Surrogate-model predictions

Compound & Theory & Remark & Result \\
\hline
Ta-terminated Ta$_{2}$N (10$\bar{1}$1) covered by Al (001) & ML-estimated r2SCAN+rVV10 & this method has passed no lab check, and failed one on pairs that react & reversible work per unit area to separate the interface into two free surfaces 3.94 J/m^2 \\
Y$_{2}$BiO$_{2}$ (103)/TiAlN$_{2}$ (001) [rock salt (100)] & ML-estimated r2SCAN+rVV10 & - & work per unit area to separate the interface into two free surfaces 1.5 J/m^2 \\
HoTl (110)/HfO$_{2}$ (010) [Pbca] & ML-estimated r2SCAN+rVV10 & this method failed a lab check: work of separation & work per unit area to separate the interface into two free surfaces 1.97 J/m^2 \\
Er (10$\bar{1}$0)/SrHg (110) & ML-estimated r2SCAN+rVV10 & - & work per unit area to separate the interface into two free surfaces 1.61 J/m^2 \\
PdAs$_{2}$ (111)/rhombohedral Al$_{2}$O$_{3}$ (0001) & ML-estimated r2SCAN+rVV10 & this method failed a lab check: work of separation & work per unit area to separate the interface into two free surfaces 0.89 J/m^2 \\
Mo$_{5}$Ge$_{3}$ (100)/hexagonal GaN (10$\bar{1}$0) & ML-estimated r2SCAN+rVV10 & this method failed a lab check: work of separation & work per unit area to separate the interface into two free surfaces 1.68 J/m^2 \\
Nb$_{2}$Se$_{3}$ (10$\bar{1}$)/SrMg (110) & ML-estimated r2SCAN+rVV10 & - & work per unit area to separate the interface into two free surfaces 1.28 J/m^2 \\
Pm-3m LaMg(100) on I4/mcm Pt3Ge(101) & ML-estimated r2SCAN+rVV10 & - & work per unit area to separate the interface into two free surfaces 3.72 J/m^2 \\
Ir (110)/Mo$_{5}$Si$_{3}$ (100) & ML-estimated r2SCAN+rVV10 & - & work per unit area to separate the interface into two free surfaces 5.47 J/m^2 \\
AgCl (100)/RuAl$_{2}$ (001) & ML-estimated r2SCAN+rVV10 & - & work per unit area to separate the interface into two free surfaces 1.19 J/m^2 \\
trigonal GeO$_{2}$ (01$\bar{1}$1)/FeP$_{2}$ (010) & ML-estimated r2SCAN+rVV10 & - & work per unit area to separate the interface into two free surfaces 1.52 J/m^2 \\
Mo$_{2}$GaC (0001)/CdTe (111)A & ML-estimated r2SCAN+rVV10 & this method failed a lab check: work of separation & work per unit area to separate the interface into two free surfaces 2.23 J/m^2 \\